At the ML model of a dielectric-dependent hybrid with spin–orbit coupling level, the Na0.5K0.5TaO3/PbTiO3 heterojunction, strained to CaTiO3 (001) (remark: this method failed a lab check) shows a VBO (K0.5Na0.5TaO3 relative to PbTiO3) of -1.59 eV.
At the ML model of a dielectric-dependent hybrid with spin–orbit coupling level, the Sr0.5Pb0.5Zr0.75Ti0.25O3/Ag0.5K0.5TaO3 heterojunction, strained to BaTiO3 (001) (remark: this method failed a lab check) shows a VBO (Sr0.5Pb0.5Zr0.75Ti0.25O3 relative to K0.5Ag0.5TaO3) of 0.81 eV.
At the ML model of a dielectric-dependent hybrid with spin–orbit coupling level, β-Al0.25Ga1.75O3/β-In0.5Ga1.5O3 on β-Al0.5Ga1.5O3(001) (remark: this method failed a lab check) shows a VBO (β-Al0.25Ga1.75O3 relative to β-In0.5Ga1.5O3) of -0.18 eV.
At the ML model of a dielectric-dependent hybrid with spin–orbit coupling level, the NaSbO3/Bi0.5Y0.5ScO3 heterojunction, strained to NdScO3 (001) (remark: this method failed a lab check) shows a VBO (NaSbO3 relative to Y0.5Bi0.5ScO3) of -1.43 eV.
According to an ML model of a dielectric-dependent hybrid with spin–orbit coupling, the LaIn0.75Al0.25O3/Ca0.5Ba0.5SnO3 heterojunction, strained to PbSnO3 (001) (remark: this method failed a lab check) has a VBO (LaAl0.25In0.75O3 relative to Ba0.5Ca0.5SnO3) of 0.84 eV.
According to an ML model of a dielectric-dependent hybrid with spin–orbit coupling, the β-AlGaO3/β-Ga1.25Al0.75O3 heterojunction, strained to β-AlIn0.25Ga0.75O3 (001) (remark: this method failed a lab check) has a VBO (β-AlGaO3 relative to β-Al0.75Ga1.25O3) of -0.06 eV.
According to an ML model of a dielectric-dependent hybrid with spin–orbit coupling, the Pb0.5Ba0.5TiO3/PbTi0.5Hf0.5O3 heterojunction, strained to BaZr0.5Sn0.5O3 (001) (remark: this method failed a lab check) has a VBO (Ba0.5Pb0.5TiO3 relative to PbHf0.5Ti0.5O3) of -0.12 eV.
According to an ML model of a dielectric-dependent hybrid with spin–orbit coupling, KTaO3/Ba0.5Ca0.5TiO3 on AgTaO3(001) (remark: this method failed a lab check) has a VBO (KTaO3 relative to Ba0.5Ca0.5TiO3) of -0.43 eV.